Estimated by a model fitted to DFT

According to surrogate HSE06, the iodine–lanthanum complex (I_O–La_Hf) in hafnium oxide in Pca21, No. 29 has a binding energy (positive means attraction) for (I_O-La_Hf)^••••• from I_O^••• + La_Hf^•• of 1.02 eV.